Machine-learned estimates follow: all values approximate what the named method would give, and none is a calculation or measurement. Some random noise has been added.

Turning to the Ag(111)/PtCoO2(01-12) interface after the addition of 1.2e15 fluorine atoms per square centimetre (remark: not checked against measurements), the estimated r2SCAN relaxed film-substrate work of separation amounts to 1.4 J m-2.
What does estimated r2SCAN give for the relaxed separation energy per unit area of Ta(110)/TiN(110) with 7.9e14 nitrogen atoms per square centimetre between film and substrate (remark: not checked against measurements)? 2.4 J m-2.
Checked the estimated r2SCAN+rVV10 impurity-modified work of separation for the Ag(001)/baddeleyite-type ZrO2(-111) interface with 5.6 atoms/nm² of carbon (remark: this method failed a lab check: a work of adhesion's change between two substrates) and got 0.9 J m-2.
When the Cu3Au(111)/Al-terminated Ti2AlN(0001) junction incorporating 7.0 atoms of aluminum per square nanometre (remark: this method has passed no lab check, and failed one on pairs that react) is treated with estimated r2SCAN+rVV10, the relaxed interfacial work of separation is 2.5 J m-2.
As for the Au(001)/Pd2Si(11-21) junction incorporating sulfur at a coverage of 1/3 ML (remark: not checked against measurements), the work of separation (relaxed separated slabs minus the joined interface, per unit area, with the impurity on its preferred side) with estimated r2SCAN comes out at about 0.7 J m-2.
With the estimated r2SCAN+rVV10 functional, the impurity-modified work of separation for an interface holding a sheet density of 7.4e14 chlorine atoms per cm² between TiN(001) and VB(101) (remark: this method has passed no lab check, and failed one on pairs that react) works out to 0.8 J m-2.
In this work, the relaxed work of separation (impurity left on the energetically preferred surface) for the Pt(001)/Hf-terminated SrHfO3(010) stack with carbon at a coverage of 0.78 ML between the layers (remark: this method failed a lab check: a work of adhesion's change between two substrates) at the estimated r2SCAN+rVV10 level is about 1.9 J m-2.
The estimated r2SCAN+rVV10 value of the work of separation for a film of Li(110) on ZnO(10-10) with sulfur at 0.50 monolayer coverage at the interface (remark: this method failed a lab check: a work of adhesion's change between two substrates) is 1.67 J m-2.
Density functional theory with estimated r2SCAN+rVV10 puts the relaxed separation work (lower of the values for leaving the impurity on the film or on the substrate) for Al3Sc(111) on TaSi2(0001) with carbon at a coverage of 0.17 ML trapped beneath the film (remark: this method has passed no lab check, and failed one on pairs that react) at 3.2 J m-2.
With estimated r2SCAN, the work of separation after relaxation for the Al(111)/MoSi2(101) interface with an amount of boron equivalent to 0.83 ML (remark: not checked against measurements) is about 1.8 J m-2.
For a system consisting of Os(0001) on ReB2(11-20) with an amount of oxygen equivalent to 0.18 ML where the two meet (remark: this method has passed no lab check, and failed one on pairs that react), the estimated r2SCAN+rVV10 relaxed film-substrate work of separation is 4.16 J m-2.
The relaxed work of separation that estimated r2SCAN assigns to the Rh(001)/PdCoO2(01-12) stack with nitrogen at a dose of 5.8e14 cm^-2 between the layers (remark: not checked against measurements) is 1.0 J m-2.
Applied to Au(111) bonded to TiN(001) with 11.2 chlorine atoms per square nanometre in between (remark: this method has passed no lab check, and failed one on pairs that react), estimated r2SCAN+rVV10 gives the relaxed work of separation as 0.46 J m-2.
